- amorphous molybdenum-silicon-boron-nitrogen (66 at.% Mo, 4 at.% Si, 16 at.% B and 14 at.% N, 3.049 g/cm3): ML-DFT (r2SCAN) (remark: a learned potential made the glass) static dielectric constant 16
- a-Zr-Al-Y-O (cation ratio Zr:Al:Y = 46:32:22): ML-DFT (r2SCAN) (remark: a learned potential made the glass) static dielectric constant 18
- a-In-Sn-Ga-Hf-O (cation ratio In:Sn:Ga:Hf = 45:29:15:11): ML-DFT (r2SCAN) (remark: a learned potential made the glass) static dielectric constant 16
- a-(Hf0.69Sn0.31)O2: ML-DFT (r2SCAN) (remark: a learned potential made the glass) static dielectric constant 17
- amorphous Si85Cu15 oxide: ML-DFT (r2SCAN) (remark: a learned potential made the glass) static dielectric constant 4.4
- a-Y-W-Ga-O (cation ratio Y:W:Ga = 46:29:25): ML-DFT (r2SCAN) (remark: a learned potential made the glass) static dielectric constant 15
- a-Zn-Ga-Ti-O (cation ratio Zn:Ga:Ti = 68:26:6): ML-DFT (r2SCAN) (remark: a learned potential made the glass) static dielectric constant 13
- a-(Bi0.9Al0.1)2O3: ML-DFT (r2SCAN) (remark: a learned potential made the glass) static dielectric constant 24
- a-Si-Mg-B-O (cation ratio Si:Mg:B = 63:31:6): ML-DFT (r2SCAN) (remark: a learned potential made the glass) static dielectric constant 5.6
- a-Y-Hf-Ti-Si-O (cation ratio Y:Hf:Ti:Si = 33:28:24:15): ML-DFT (r2SCAN) (remark: a learned potential made the glass) static dielectric constant 18
- a-In-Sn-Ba-Ga-O (cation ratio In:Sn:Ba:Ga = 52:27:12:9): ML-DFT (r2SCAN) (remark: a learned potential made the glass) static dielectric constant 15
- amorphous titanium-selenium (31 at.% Ti and 69 at.% Se): ML-DFT (r2SCAN) (remark: a learned potential made the glass) static dielectric constant 22
- amorphous hafnium-germanium-sulfur (30 at.% Hf, 29 at.% Ge and 41 at.% S): ML-DFT (r2SCAN) (remark: a learned potential made the glass) static dielectric constant 20
- amorphous arsenic-tellurium-selenium (10 at.% As, 21 at.% Te and 69 at.% Se): ML-DFT (r2SCAN) (remark: a learned potential made the glass) static dielectric constant 15
- amorphous tin-germanium-tellurium-sulfur (10 at.% Sn, 63 at.% Ge, 16 at.% Te and 11 at.% S): ML-DFT (r2SCAN) (remark: a learned potential made the glass) static dielectric constant 30
- amorphous Si39Zn23Al23B15 oxide: ML-DFT (r2SCAN) (remark: a learned potential made the glass) static dielectric constant 6.2
- amorphous In42Al40Hf18 oxide: ML-DFT (r2SCAN) (remark: a learned potential made the glass) static dielectric constant 14
- amorphous Si46C24H30 at 2.502 g/cm³: ML-DFT (r2SCAN) (remark: a learned potential made the glass) static dielectric constant 12
- amorphous Hf81Si12Y7 oxide: ML-DFT (r2SCAN) (remark: a learned potential made the glass) static dielectric constant 17
- a-Si:H (22 at.% H, 1.881 g/cm3): ML-DFT (r2SCAN) (remark: a learned potential made the glass) static dielectric constant 11
- amorphous tellurium-sulfur (47 at.% Te and 53 at.% S): ML-DFT (r2SCAN) (remark: a learned potential made the glass) static dielectric constant 20
- amorphous Sn63La15Ti12Ga10 oxide: ML-DFT (r2SCAN) (remark: a learned potential made the glass) static dielectric constant 17
- amorphous antimony-selenium-sulfur (10 at.% Sb, 61 at.% Se and 29 at.% S): ML-DFT (r2SCAN) (remark: a learned potential made the glass) static dielectric constant 9
- a-Zr28.9Al11.3O29.9N29.9: ML-DFT (r2SCAN) (remark: a learned potential made the glass) static dielectric constant 24